Estimates, from a fitted model

For each compound: ML-estimated stiffness coefficient C44 [gigapascals]; ML-estimated Young's modulus [GPa]; ML-estimated Debye temperature [kelvins]; ML-estimated heat conductivity [W/(m K)]; ML-estimated volume per atom [Å³]
Na0.02Sr0.98I2 = 7.1 23 140 0.86 41.6
H2Zn = 14.4 39 330 5.01 11.14
Cu2GeS4 (Fd-3m) = 32.1 68 300 1.90 17.94
Al0.9Y0.1N = 94 250 790 6.5 11.05
W0.9Mo0.1N0.94 = 131 460 490 25.5 10.25
AlNbTa = 84 240 350 12.4 17.02
Ag8Mn3 = 56 90 240 54 17.02
Sr6FeRu3S13 = 24.9 61 270 1.44 22.9
BiCeNi5 = 51 140 280 3.90 15.27
Zr0.94Cr2.06 = 53 130 370 17.3 15.46
Al2Fe0.7Ni0.3O4 = 126 240 710 5.9 9.58
I3KZn = 5.2 16 120 0.476 39.0
CoNd2O4 (No. 227) = 69 160 390 2.74 13.22
Zr2.21Ga1.79 = 73 180 340 9.8 19.37
NbNiRh5 = 135 320 430 45.6 13.84
Na6Dy2Si2Sb2S15 = 17.3 40 250 0.71 23.6
Eu0.92Dy0.08O = 54 140 340 2.12 16.86
Cs2AgBiCl5.25F0.75 = 9.1 26 160 0.378 30.3
Cd2.35Mg0.06B0.36O4 = 26.6 80 300 2.81 13.01
Nb0.87B1.6O0.4 = 174 450 740 36.4 9.53
F1.95I0.05 = 2.38 11 160 1.72 14.85
Li0.94Rb0.06YF4 = 38.5 90 420 4.77 12.21
Li0.99Cs0.01Br = 18.0 38 250 1.50 21.3
Ba3I18Sn2Zr = 8.1 17 110 0.336 43.3